A fitted model's guesses

Q: What does ML-DFT-r2SCAN give for SrSc2Fe (space group Pmmn, orthorhombic)?
A: The total DOS at the Fermi energy calculated with SOC is 0.67 per eV per atom.

Q: What does ML-DFT-r2SCAN give for LaNiGa (space group I41md, tetragonal)?
A: The stiffness coefficient c11 is 102 GPa.

Task: estimate the ML-DFT-r2SCAN result for Pt2CrGa (space group I4/mmm, tetragonal).
Answer: stiffness coefficient c66 120.5 GPa

Q: What does ML-r²SCAN+rVV10 give for a cubic TiN(100)/orthorhombic Pd7Se4(110) junction?
A: The minimum interfacial distance is 2.12 Å.

Task: estimate the ML-DFT-r2SCAN result for NaBiTeS (space group P4/nmm, tetragonal).
Answer: bulk/shear modulus ratio 1.81

Q: What does ML-DFT-r2SCAN give for AgPt(SiO3)2 (space group P21/c, monoclinic)?
A: The predicted V(dE_g/dV) is -0.87 eV.

Task: estimate the ML-DFT-r2SCAN result for AlTl2V2PO12 (space group Cmmm, orthorhombic) (temperature: 300 K).
Answer: lattice thermal diffusivity α_L 1.24 mm²/s

Task: estimate the ML-DFT-r2SCAN result for PdSc2Al2O7 (space group P63mc, hexagonal).
Answer: cell volume per atom 10.9 Å³ per atom

Q: What does ML-DFT-r2SCAN give for KCu3Sn (space group P4/nmm, tetragonal)?
A: The localized surface plasmon resonance quality factor −ε_1/ε_2 at 633 nm is 0.40.

Task: estimate the ML-DFT-r2SCAN result for a neutral Nb vacancy in Nb3Ge (space group Pm-3n).
Answer: M_tot(with vacancy) − M_tot(pristine) 0.002 μ_B

Q: What does ML-r²SCAN+rVV10 give for SnAg2Te3 (space group Immm)?
A: The predicted band gap with SOC is 0.00 eV.

Task: estimate the ML-DFT-r2SCAN result for GdSc4PN (space group P-31m, trigonal).
Answer: average interband dielectric loss factor ε″ over the 800–2500 nm band 23.7

Task: estimate the ML-r²SCAN shifted to the HSE06 gap result for NaY(CO3)2 (space group Pmc21, orthorhombic).
Answer: static index of refraction (electronic only) 1.65

Q: What does ML-DFT-r2SCAN give for Fr2SrP4O12 (space group P4/nbm, tetragonal)?
A: The specific heat at constant volume at 298 K is 0.384 J/(g K).

Task: estimate the ML-r²SCAN + SOC result for Mg2MoSe3 (space group P1).
Answer: spin splitting of the conduction band 4.3 meV

Q: What does ML-DFT-r2SCAN give for Mg5TiNb2AlPtRh6 (space group Pmmm)?
A: The Young's modulus of elasticity is 180 GPa.